| Compound | Symmetry | Case | Method | Remark | Result |
|---|---|---|---|---|---|
| Lu3Si5/InAlP2(110) | - | - | ML-r²SCAN | - | interface energy -0.06 J/m² |
| Mn2Te2Se | R-3m | - | ML-r2SCAN+rVV10 | - | predicted band gap 0.00 eV |
| Pd2Mn3Ge4 | Pm | - | ML-r²SCAN | - | plasma frequency 3.28 eV |
| Co2BaSi2 | I4/mmm | - | ML-r²SCAN | - | mean linear thermal expansion at 300 K 10.4 ppm/K |
| PtGe2/ZnO(10-10) | - | - | ML-r²SCAN | - | interface energy 1.05 J/m² |
| ZnMo2O | P6_3/mmc | Zn_i diffusion, path: the easiest | ML-r2SCAN on a learned potential's paths | - | migration barrier 0.34 eV |
| C4HN7O3 | P21/c | - | ML-r²SCAN | without LO-TO splitting | highest zone-center phonon 2901 cm-1 |
| non-crystalline Ga0.39Hf0.37Si0.17Pb0.07O1.73 | - | - | ML-r2SCAN+rVV10 | a learned potential made the glass | Young's modulus 101 GPa |
| non-crystalline S0.64Ga0.14Te0.12As0.1 | - | - | ML-HSE06 | a learned potential made the glass | predicted gap without tail states 1.87 eV |
| InTlPtPdBa | P4/nmm | (100) slab | ML-r²SCAN | - | surface energy 0.71 J/m2 |
| I41/a BaWO4(001) on Fd-3m Ge(110), fit 2 | - | - | ML-r2SCAN+rVV10 | this method failed a lab check | work of separation 0.53 J/m² |
| Ga2SnS | I-42d | (102) surface | an ML model of the study of adsorption in HSE06 (starting from r2SCAN's structures) | - | adsorption energy of OH by HSE06 -0.22 eV |
| ZrGa2O5 | Pnma | - | ML-r²SCAN | - | predicted band gap 3.46 eV |
| ordered In0.25Al0.75Fe2 | P3m1 | - | ML-r²SCAN | - | plasma frequency 3.97 eV |
| Ga0.5Al0.5As/Ga0.625In0.375P heterostructure grown on GaAs(001) | - | - | ML-HSE06 + SOC | this method failed a lab check | electron barrier from the first layer into the second -0.15 eV |
| CdSe2 | Ibam | (100) slab, from the bulk band edges | ML-HSE06 | - | ionization potential 5.60 eV |
| ZnTe/Ga0.25Al0.75Sb heterostructure grown on InAs(110) | - | - | ML-HSE06 + SOC | this method failed a lab check | hole barrier from the first layer into the second -0.57 eV |
| ReTa2YO6 | Cmcm | temperature: 300 | ML-r²SCAN | - | mean lattice thermal conductivity with one isotope of each element at 300 K by the Boltzmann equation in r2SCAN 16.2 W/(m K) |
| BeCu/AlGaN2(10-10) | - | - | ML-r2SCAN with HSE06 band edges | this method failed a lab check | electron barrier 1.83 eV |
| In11Y12AsSe36 | P321 | - | ML-HSE06+D3 | - | predicted band gap 1.82 eV |
| Mo3Y2O12 | Pba2 | (100) slab | an ML model of the study of adsorption in HSE06+D4 (starting from r2SCAN's structures) | - | adsorption energy of H by HSE06+D4 0.44 eV |
| Pnma ZrPtGe(001) on P21/c La2SiO5(010) | - | - | ML-r2SCAN+rVV10 | this method failed a lab check | work of separation 1.32 J/m² |
| Ti9Se2(100) deposited on Cu2SnS3(010) | - | - | ML-r2SCAN+rVV10 | this method failed a lab check | work of separation 3.08 J/m² |
| Au2Zn3Pt4O16 | P1 | - | ML-r²SCAN | - | hole mass 4.5 m_e |